Machine-learning estimates, not calculations

Q: What does ML-estimated r2SCAN+rVV10 give for the tetragonal W2B(211)/hexagonal MgB2(10-10) interface?
A: The work of separation (WoS) is 5.36 J/m².

Q: What does ML-estimated r2SCAN+rVV10 give for the cubic V(100)/tetragonal TaAs(001) interface?
A: The work of separation (WoS) is 4.79 J/m².

Task: estimate the ML-estimated r2SCAN+rVV10 result for P63/mmc Nb2AlC(0001) on Cmcm HfTe5(021).
Answer: work of separation (WoS) 2.66 J/m²

Task: estimate the ML-estimated r2SCAN+rVV10 result for the cubic LaZn(111)/orthorhombic Co2Si(001) interface.
Answer: work of separation (WoS) 3.01 J/m²

Q: What does ML-estimated r2SCAN+rVV10 give for Fm-3m Ag(100) on P6/mmm YGa2(0001)?
A: The work of separation (WoS) is 2.2 J/m².

Task: estimate the ML-estimated r2SCAN+rVV10 result for Pm-3m Ti3AlN(111) on P63/mmc Zr(0001).
Answer: work of separation (WoS) 4.43 J/m²

Q: What does ML-estimated r2SCAN+rVV10 give for the cubic RuSi(100)/cubic ZrOS(100) interface?
A: The work of separation (WoS) is 1.79 J/m².

Task: estimate the ML-estimated r2SCAN+rVV10 result for P21/m ZrTe3(001) on Fd-3m SrPd2(100).
Answer: work of separation (WoS) 1.52 J/m²

Q: What does ML-estimated r2SCAN+rVV10 give for the hexagonal MnSb(10-10)/monoclinic Nb2Se(100) interface?
A: The work of separation (WoS) is 1.44 J/m².

Q: What does ML-estimated r2SCAN+rVV10 give for the tetragonal BaAu2O4(110)/hexagonal Na3As(10-10) interface?
A: The work of separation (WoS) is 1.74 J/m².

Task: estimate the ML-estimated r2SCAN+rVV10 result for W(110) on CoSi2(110) (fluorite structure) (remark: this method has passed no lab check, and failed one on pairs that react).
Answer: interfacial cleavage energy 4.63 J/m²

Q: What does ML-estimated r2SCAN+rVV10 give for the hexagonal TaB2(0001)/hexagonal Sc5Ge3(0001) interface?
A: The work of separation (WoS) is 3.83 J/m².

Task: estimate the ML-estimated r2SCAN+rVV10 result for the cubic Rh2P(111)/W(111) (Im-3m) interface.
Answer: work of separation (WoS) 4.57 J/m²

Task: estimate the ML-estimated r2SCAN+rVV10 result for P63/mmc Tl(0001) on Pm-3m LaSn3(111).
Answer: work of separation (WoS) 1.02 J/m²

Q: What does ML-estimated r2SCAN+rVV10 give for the cubic SrZrO3(110)/tetragonal Pb2ZrTiO6(100) [perovskite (110)] interface?
A: The work of separation (WoS) is 2.97 J/m².

Q: What does ML-estimated r2SCAN+rVV10 give for F-43m LiZnN(100) on P4/nmm BaHI(001)?
A: The work of separation (WoS) is 0.26 J/m².

Q: What does ML-estimated r2SCAN+rVV10 give for the cubic HfPdSn(110)/orthorhombic CaBr2(110) interface?
A: The work of separation (WoS) is 0.67 J/m².

Q: What does ML-estimated r2SCAN+rVV10 give for the orthorhombic RbO(001)/cubic GaN(110) interface?
A: The work of separation (WoS) is 0.39 J/m².

Q: What does ML-estimated r2SCAN+rVV10 give for the orthorhombic Bi2GeO5(100)/tetragonal BaSrTi2O6(100) [perovskite (110)] interface?
A: The work of separation (WoS) is 1.63 J/m².

Q: What does ML-estimated r2SCAN+rVV10 give for the trigonal CaMg2As2(0001)/cubic CeO2(111) interface?
A: The work of separation (WoS) is 0.97 J/m².

Task: estimate the ML-estimated r2SCAN+rVV10 result for the hexagonal WC(10-10)/cubic ScPt3(100) interface.
Answer: work of separation (WoS) 4.99 J/m²

Q: What does ML-estimated r2SCAN+rVV10 give for the hexagonal Lu(10-10)/cubic BaSe(100) interface (remark: this method failed a lab check: work of separation)?
A: The work of separation (WoS) is 0.9 J/m².

Q: What does ML-estimated r2SCAN+rVV10 give for the cubic SrS(100)/hexagonal CuI(10-10) interface?
A: The work of separation (WoS) is 0.45 J/m².

Task: estimate the ML-estimated r2SCAN+rVV10 result for the cubic ZrN(100)/orthorhombic V6Si5(010) interface.
Answer: work of separation (WoS) 2.34 J/m²